Surrogate-model predictions

Formula; Symmetry; System; Method; Remark; Transition level above valence band (+2/+1) [eV]
4H-SiC; P63mc; complex of Si replacing a C atom and an extra, interstitial Cu atom; ML-predicted HSE06; shallow levels aren't counted; 0.05